# Neural-network predictions for real and hypothetical materials (not calculations)

We ran ML-DFT-r2SCAN on cubic PbRhRuMg in F-43m and found that its permittivity at 633 nm (ε1) is 0.5.

We ran ML-DFT-r2SCAN on rhombohedral Y4GePt2 in R-3m and found that its permittivity at 633 nm (ε1) is -1.7.

We ran ML-DFT-r2SCAN on tetragonal In4Au3La in P4/mmm and found that its permittivity at 633 nm (ε1) is -3.5.

We ran ML-DFT-r2SCAN on CaLaMg2Ru in P4/mmm and found that its permittivity at 633 nm (ε1) is 0.0.

We ran ML-DFT-r2SCAN on tetragonal PdSr4 in P-42_1c and found that its permittivity at 633 nm (ε1) is -8.1.

When Zn28Ga7Si9MoPt14 in C2/m is calculated with ML-DFT-r2SCAN, the permittivity at 633 nm (ε1) is 0.2.

We ran ML-DFT-r2SCAN on hexagonal Pt17Mo2Mn2La in P6/mmm and found that its permittivity at 633 nm (ε1) is -2.7.

When LaIrSi2 in R-3m is calculated with ML-DFT-r2SCAN, the permittivity at 633 nm (ε1) is 1.5.

When CrPt2Ga2 in I4/mmm is calculated with ML-DFT-r2SCAN, the permittivity at 633 nm (ε1) is 0.1.

When PdZn in Pm-3m is calculated with ML-DFT-r2SCAN, the permittivity at 633 nm (ε1) is -7.0.

We ran ML-DFT-r2SCAN on tetragonal Pt2Pd2Ta3MgLa2 in P4/nmm and found that its permittivity at 633 nm (ε1) is -0.8.

When tetragonal Ni3IrBa2Sb4 in P-4m2 is calculated with ML-DFT-r2SCAN, the permittivity at 633 nm (ε1) is -1.3.

We ran ML-DFT-r2SCAN on cubic HfOIrAl in F-43m and found that its permittivity at 633 nm (ε1) is 4.4.

When tetragonal AlIrRuTi in P4mm is calculated with ML-DFT-r2SCAN, the permittivity at 633 nm (ε1) is 19.4.

We ran ML-DFT-r2SCAN on rhombohedral Sn4Ni3Co3O4 in R-3m and found that its permittivity at 633 nm (ε1) is 3.5.

We ran ML-r²SCAN+rVV10 on trigonal In2Ni in P-3m1 and found that its permittivity at 633 nm (ε1) is -0.7.

We ran ML-DFT-r2SCAN on monoclinic AgCu8GaIn in C2/m and found that its permittivity at 633 nm (ε1) is -13.3.

We ran ML-DFT-r2SCAN on rhombohedral RuFeZrHf in R-3m and found that its permittivity at 633 nm (ε1) is 7.5.

When orthorhombic RhNi2La6 in Immm is calculated with ML-DFT-r2SCAN, the permittivity at 633 nm (ε1) is -5.4.

When cubic Zn7Ni3 in Im-3m is calculated with ML-DFT-r2SCAN, the permittivity at 633 nm (ε1) is -1.0.

We ran ML-DFT-r2SCAN on tetragonal Sn3AgNi4La2 in P-4m2 and found that its permittivity at 633 nm (ε1) is -2.5.

When rhombohedral Zn3Pd4Ta in R-3m is calculated with ML-DFT-r2SCAN, the permittivity at 633 nm (ε1) is 0.4.

When tetragonal Pt5SiSb in P4/mmm is calculated with ML-DFT-r2SCAN, the permittivity at 633 nm (ε1) is 4.6.

We ran ML-DFT-r2SCAN on AcLaMgFe3Cu2Ge2 in C2 and found that its permittivity at 633 nm (ε1) is 0.0.